C20H11NO2 (C2/c); ML-DD-r2SCANH with spin-orbit coupling; estimated band gap 3.70 eV
NaCaLaBr6 (P3); ML-HSE06; estimated band gap 5.29 eV
AgZn3Pt(PO4)3 (C2/c); ML-G0W0 with spin-orbit coupling; estimated band gap 4.19 eV
Y6ScS4 (Cmcm); ML-HSE06; estimated band gap 0.00 eV
CsAl2Br6F (Pa-3); ML-HSE06; estimated band gap 5.59 eV
N28H10F10 (P-1); ML-HSE06; estimated band gap 5.70 eV
Be2Si3O8 (C2); ML-QSGW; estimated band gap 10.69 eV
Ca3HgO2(O2)2 (C2/c); ML-HSE06; estimated band gap 2.73 eV
LiGaS3O6Cl4 (Pnma); ML-HSE06; estimated band gap 4.53 eV
Ag2HfPS4 (Pmn21); ML-HSE06; estimated band gap 0.00 eV
C10H10Br2K2O4 (C2/c); ML-HSE06; estimated band gap 4.44 eV
RbSnO2 (P21/c); ML-HSE06; estimated band gap 3.41 eV
C9H10NO12Tb (P-1); ML-HSE06 (remark: 4f levels left out); estimated band gap 4.22 eV
C10H14N8NiO2 (C2/m); ML-HSE06; estimated band gap 4.67 eV
zinc diarsenide (P41212); ML-HSE06; estimated band gap 1.75 eV
CaPbTeO6 (P42nm); ML-HSE06; estimated band gap 1.92 eV
dithulium trisulfide (P21/m); ML-HSE06 (remark: 4f levels left out); estimated band gap 2.12 eV
LuAuGe (F-43m); ML-HSE06; estimated band gap 0.18 eV
ScIn5TeS3 (P63/mmc); ML-HSE06; estimated band gap 0.00 eV
AgScZrS4 (Imma); ML-HSE06; estimated band gap 1.36 eV
Ga4Au9P10Sb3 (Pm-3); ML-HSE06; estimated band gap 0.19 eV
K3TaPoSe3 (R3m); ML-HSE06; estimated band gap 2.57 eV
Al7O3(PO4)5 (C2); ML-HSE06; estimated band gap 7.01 eV
Li9Mg6P7 (Pnnm); ML-DD-r2SCANH; estimated band gap 2.52 eV